melt-quenched amorphous La0.92Sc0.08O1.5 by ML-DFT-r2SCAN (remark: a learned potential made the glass) => static dielectric constant 26.2
melt-quenched amorphous In0.61Ga0.22Sn0.17O1.59 by ML-DFT-r2SCAN (remark: a learned potential made the glass) => static dielectric constant 15.1
melt-quenched amorphous Te0.41Pb0.33Nb0.19Al0.07O1.73 by ML-DFT-r2SCAN (remark: a learned potential made the glass) => static dielectric constant 21.3
melt-quenched amorphous Bi0.74B0.26O1.5 by ML-DFT-r2SCAN (remark: a learned potential made the glass) => static dielectric constant 22.7
a-Pb0.36Ga0.34Si0.3 by ML-DFT-r2SCAN (remark: a learned potential made the glass) => static dielectric constant 23.6
amorphous Si89B11 oxynitride with 25% N by ML-DFT-r2SCAN (remark: a learned potential made the glass) => static dielectric constant 4.65
amorphous (Al2O3)0.905(ZrO2)0.095 by ML-DFT-r2SCAN (remark: a learned potential made the glass) => static dielectric constant 9.2
melt-quenched amorphous Ag0.14Ge0.18Te0.35S0.33 by ML-DFT-r2SCAN (remark: a learned potential made the glass) => static dielectric constant 19.5
amorphous B65Ba28Zr7 oxide by ML-DFT-r2SCAN (remark: a learned potential made the glass) => static dielectric constant 8.7
melt-quenched amorphous Ge0.24Sb0.66Te0.1 by ML-DFT-r2SCAN (remark: a learned potential made the glass) => static dielectric constant 38.0
amorphous Ti62Ta38 oxide by ML-DFT-r2SCAN (remark: a learned potential made the glass) => static dielectric constant 25.4
amorphous Mg50Ta43Hf7 oxide by ML-DFT-r2SCAN (remark: a learned potential made the glass) => static dielectric constant 15.6
amorphous Al76Hf24 oxynitride with 50% N by ML-DFT-r2SCAN (remark: a learned potential made the glass) => static dielectric constant 12.9
amorphous Hf56Al30Si14 oxynitride with 17% N by ML-DFT-r2SCAN (remark: a learned potential made the glass) => static dielectric constant 14.9
amorphous Zr75C25 at 2.516 g/cm³ by ML-DFT-r2SCAN (remark: a learned potential made the glass) => static dielectric constant 17.4
melt-quenched amorphous Mg0.89Ge0.11O1.11 by ML-DFT-r2SCAN (remark: a learned potential made the glass) => static dielectric constant 10.0
melt-quenched amorphous Ge0.22Te0.38Se0.07S0.33 by ML-DFT-r2SCAN (remark: a learned potential made the glass) => static dielectric constant 13.1
melt-quenched amorphous SiAlSrOxNy (Si:Al:Sr = 58:26:16, O:N = 86:14) by ML-DFT-r2SCAN (remark: a learned potential made the glass) => static dielectric constant 7.09
amorphous Si56Ca34Ga10 oxynitride with 5% N by ML-DFT-r2SCAN (remark: a learned potential made the glass) => static dielectric constant 7.9
melt-quenched amorphous Si0.11Te0.22Se0.67 by ML-DFT-r2SCAN (remark: a learned potential made the glass) => static dielectric constant 12.5
amorphous W88Cu12 oxide by ML-DFT-r2SCAN (remark: a learned potential made the glass) => static dielectric constant 12.0
melt-quenched amorphous Hf0.71Ta0.22Ti0.07O2.11 by ML-DFT-r2SCAN (remark: a learned potential made the glass) => static dielectric constant 19.6
melt-quenched amorphous Ge0.53Zn0.3Ga0.17O1.615 by ML-DFT-r2SCAN (remark: a learned potential made the glass) => static dielectric constant 9.7
melt-quenched amorphous Ti0.67Hf0.33O2 by ML-DFT-r2SCAN (remark: a learned potential made the glass) => static dielectric constant 26.1
melt-quenched amorphous Hf0.51Zr0.33Ge0.16O2 by ML-DFT-r2SCAN (remark: a learned potential made the glass) => static dielectric constant 18.5
melt-quenched amorphous Ti0.73La0.16W0.11O2.03 by ML-DFT-r2SCAN (remark: a learned potential made the glass) => static dielectric constant 27.8
amorphous Ca42La25Ba18Si15 oxide by ML-DFT-r2SCAN (remark: a learned potential made the glass) => static dielectric constant 16.3
melt-quenched amorphous SiZrLaOxNy (Si:Zr:La = 69:17:14, O:N = 62:38) by ML-DFT-r2SCAN (remark: a learned potential made the glass) => static dielectric constant 11.6
melt-quenched amorphous Hf0.49Al0.47Ta0.04O1.785 by ML-DFT-r2SCAN (remark: a learned potential made the glass) => static dielectric constant 14.5
melt-quenched amorphous Zn0.65In0.18Ga0.17O1.18 by ML-DFT-r2SCAN (remark: a learned potential made the glass) => static dielectric constant 13.1
melt-quenched amorphous Ge0.14As0.19Se0.67 by ML-DFT-r2SCAN (remark: a learned potential made the glass) => static dielectric constant 8.9
melt-quenched amorphous Ge0.2Si0.31As0.15S0.34 by ML-DFT-r2SCAN (remark: a learned potential made the glass) => static dielectric constant 10.9